According to ML-r²SCAN, the (201) surface of CsRb2PdF5 (P4/mbm) (from the bulk band edges) has an ionization potential of 5.69 eV.
According to ML-r²SCAN, a (1 0 1)-oriented surface of ZnHgGe₂P₄ (P4̄m2, tetragonal) (from the bulk band edges) has an ionization potential of 5.03 eV.